Learned estimates of DFT results for possibly hypothetical materials (not simulated directly):

| Formula | Symmetry | Case | Theory | Remark | Result |
|---|---|---|---|---|---|
| tribarium silicate | I4/mcm, No. 140 | Ho substituting for Ba (Ho_{Ba}), in the growth that favours it most | ML-r2SCAN with HSE06 band edges | further charges may be stable | formation energy with Fermi level in mid gap 0.31 eV |
| Cs2HfS4 | Pbca | F on S's site | an ML model of the study of a defect (r2SCAN+rVV10, against HSE06's band edges) | further charges may be stable | defect's formation energy in mid-gap, under the growth that favours it 1.15 eV |
| CaZnTe2 | I-42d, No. 122 | antisite Zn on the Ca sublattice (Zn_{Ca}), in the growth that favours it most | ML-r2SCAN+rVV10 with HSE06 band edges | further charges may be stable | formation energy with Fermi level in mid gap 0.33 eV |
| Pb3SiO5 | P2_1, No. 4 | Mo substituting for O (Mo_{O}), in the growth that favours it most | ML-r2SCAN with HSE06 band edges | further charges may be stable | formation energy with Fermi level in mid gap 4.76 eV |